Compound	Space group	System	Method	Result
Ti5Si3 on GaSb(110)	-	-	ML-r2SCAN	interfacial energy 1.00 J m⁻²
CrAs2 (chromium diarsenide)	No. 12	(001) surface plane	ML-r2SCAN	NH3 adsorption energy using the regularized-restored SCAN (r²SCAN) functional -0.64 eV